# Output of a DFT surrogate for known or invented materials (not simulated directly)

With ML-r²SCAN and r²SCAN+rVV10, we obtain for ZnCdIn4Ga4P8S2 [P21] a reflectivity below the band gap of 0.240. Calculations on Co<sub>3</sub>Os<sub>4</sub>Mn [#229] with ML-r²SCAN yield a μ_0M_s of 0.468 T. With ML-r²SCAN, we obtain for Zn<sub>2</sub>Ir<sub>2</sub>Ba [#15] an imaginary part of the interband dielectric function at 3 eV of 12.7. With ML-r²SCAN, we obtain for AuRhTa<sub>2</sub> [#99] a Poisson's coefficient ν of 0.355. Calculations on Cu<sub>5</sub>Ge<sub>2</sub> [#166] with ML-r²SCAN yield a wavelength at the reflectance minimum of 529 nm. With ML-r²SCAN, we obtain for TiGe<sub>9</sub>O<sub>20</sub> [#12] a centroid of the phonon DOS of 443 cm-1. With ML-r²SCAN+rVV10 shifted to the HSE06 gap, we obtain for TiCS4 [P-1] a photon energy at which the direct absorption coefficient reaches 1 μm⁻¹ of 1.66 eV. With ML-r²SCAN+rVV10, we obtain for C<sub>8</sub>H<sub>11</sub>BF<sub>4</sub>N<sub>6</sub>O<sub>2</sub> [#2] a calculated density of 1.75 g/cm^3. Calculations on Rb2SiO3(SeO3) [Pnma] with ML-r²SCAN yield a T<sub>Debye</sub> of 241 K. Calculations on ordered Ba<sub>0.375</sub>Ca<sub>0.625</sub> [#65] with ML-r²SCAN yield a real part of the relative permittivity at 633 nm of -7.4. With ML-r²SCAN+rVV10 shifted to the HSE06 gap, we obtain for CdAs4S7 [P21/m] a η<sub>max</sub> of an ideal 0.5 μm thick solar cell (direct transitions only) of 20.1 %. Calculations on Al<sub>3</sub>Y<sub>2</sub> [#139] with ML-r²SCAN yield a L* value of 77.8. Calculations on Al<sub>3</sub>PtSc<sub>2</sub> [#166] with ML-r²SCAN yield a Poisson's coefficient ν of 0.230. Calculations on monoclinic Bi<sub>2</sub>O<sub>3</sub>(010) with a rhombohedral GeSb<sub>2</sub>Te<sub>4</sub>(0001) overlayer with ML-r²SCAN+rVV10 yield a shortest nearest-neighbour distance across the interface of 3.20 Å. Calculations on VPrO<sub>4</sub> [#203] with ML-r²SCAN yield a VB1–VB2 splitting in the spin channel of the VBM of 0.002 eV. Calculations on SnZrPd<sub>2</sub> [#194] with ML-r²SCAN yield an imaginary part of the interband dielectric function at 5 eV of 9.3.